Compound & Functional & Remark & Result \\
\hline
Si0.1875Ge0.8125/Si0.875Ge0.125 interface (substrate: Si(001)) & ML-HSE06 + SOC & this method failed a lab check & conduction-band offset (Si0.875Ge0.125 minus Si0.1875Ge0.8125) -0.26 eV \\
TiS3 monolayer contacted by Co(0001) & ML-r2SCAN+rVV10 with HSE06 band edges & this method failed a lab check & n-type Schottky barrier height 0.12 eV \\